Surrogate-model predictions

TiW(110) (Fd-3m) [bcc (110)]/Nb3Au(110) (Pm-3n) interface by surrogate r2SCAN+rVV10 → interfacial work of separation 4.71 J m⁻²
HfB2(10-11) (P6/mmm)/TiH2(101) (I4/mmm) interface by surrogate r2SCAN+rVV10 → interfacial work of separation 2.73 J m⁻²